Approximate values from a learned model for possibly hypothetical materials

compound & symmetry & theory & bulk elastic modulus [GPa] \\
\hline
Ag5Al4 & C2/m & ML-r2SCAN & 104 \\
perovskite VErO$_{3}$ & - & ML-r2SCAN+U & 204 \\
La$_{4}$RhCu$_{2}$ intermetallic & C2/m, monoclinic & ML-r2SCAN & 40.9 \\
MgIrO$_{3}$ (magnesium iridium oxide) & Pnma, orthorhombic & ML-r2SCAN & 210 \\
Tb$_{2}$PtAl$_{6}$Si$_{4}$ (terbium platinum aluminum silicide) & R$\bar{3}$m, rhombohedral & ML-r2SCAN & 96 \\
La6NiAu2Zn & R3 & ML-r2SCAN & 43.2 \\
Zr$_{6}$ON$_{5}$ & C2/m, monoclinic & ML-r2SCAN & 250 \\
Li$_{7}$O$_{3}$F & P$\bar{3}$m1, trigonal & ML-r2SCAN & 78 \\
Nb$_{4}$N$_{3}$ (niobium nitride) & Cmmm, orthorhombic & ML-r2SCAN & 292 \\
GaHfN$_{2}$ (gallium hafnium nitride) & C2/m, monoclinic & ML-r2SCAN & 168 \\
Ba$_{4}$Sr$_{2}$Au intermetallic & C2/m, monoclinic & ML-r2SCAN & 10.9 \\
NdAuAl intermetallic & Pnma, orthorhombic & ML-r2SCAN & 88 \\
NbZrCo intermetallic & Cmcm, orthorhombic & ML-r2SCAN+rVV10 & 153 \\
AgBTe$_{7}$As$_{4}$Se & C2/c, monoclinic & ML-r2SCAN & 20.8 \\
NiPd4Al5 & P4/mmm & ML-r2SCAN & 171 \\
Ni2InAlO5 & P-1 & ML-r2SCAN+U & 183 \\